# Learned estimates of DFT results (not first-principles results)

ML-r2SCAN+rVV10 with HSE06 band edges run on Pb(001)/ScPO4(100) interface finished: n-type barrier height = 1.75 eV
ML-r2SCAN+rVV10 with HSE06 band edges run on Fe(110)/YF3(010) interface finished: n-type barrier height = 3.59 eV
ML-r2SCAN+rVV10 with HSE06 band edges run on In(101)/CaMoO4(112) interface finished: n-type barrier height = 0.54 eV
ML-r2SCAN+rVV10 with HSE06 band edges run on Ce(111)/KCl(110) interface finished: n-type barrier height = 1.34 eV
ML-r2SCAN+rVV10 with HSE06 band edges run on Pb(001)/La-terminated La2SiO5(010) interface finished: n-type barrier height = 2.48 eV
ML-r2SCAN+rVV10 with HSE06 band edges run on RuAl(110) on YTaO4(010) (M′-fergusonite structure) finished: n-type barrier height = 1.18 eV
ML-r2SCAN+rVV10 with HSE06 band edges run on CuAu(101)/AlN(10−10) interface finished: n-type barrier height = 3.32 eV
ML-r2SCAN+rVV10 with HSE06 band edges run on CuPd(110)/rutile-type GeO2(101) interface finished: n-type barrier height = 0.82 eV
ML-r2SCAN+rVV10 with HSE06 band edges run on Ag(111)/GaPO4(01−12) interface finished: n-type barrier height = 2.51 eV
ML-r2SCAN+rVV10 with HSE06 band edges run on TiN(001)/SrO-terminated SrTiO3(001) interface finished: n-type barrier height = 0.08 eV
ML-r2SCAN+rVV10 with HSE06 band edges run on Co(0001) on YOF(0001) (rhombohedral oxyfluoride structure) finished: n-type barrier height = 3.08 eV
ML-r2SCAN+rVV10 with HSE06 band edges run on Bi(0001)/bixbyite-type In2O3(110) interface finished: n-type barrier height = 0.12 eV
ML-r2SCAN+rVV10 with HSE06 band edges run on Ga(010)/K-terminated KMgF3(001) interface finished: n-type barrier height = 5.61 eV
ML-r2SCAN+rVV10 with HSE06 band edges run on AgMg(110)/Hf-terminated SrHfO3(010) interface finished: n-type barrier height = 1.77 eV
ML-r2SCAN+rVV10 with HSE06 band edges run on AgMg(110)/MoO3(100) interface finished: n-type barrier height = 0.38 eV
ML-r2SCAN+rVV10 with HSE06 band edges run on Rh(001)/PbF2(111) interface finished: n-type barrier height = 2.75 eV